ML estimates for materials that may not exist (not calculations):

ML-r2SCAN+D3 gives Ga<sub>16</sub>Ge<sub>27</sub>Se<sub>57</sub> glass (remark: a learned potential made the glass) a formation energy of -0.32 eV/atom. ML-r2SCAN+D3 gives As<sub>8</sub>Ga<sub>14</sub>S<sub>8</sub>Te<sub>70</sub> glass (remark: a learned potential made the glass) a formation energy of -0.07 eV/atom.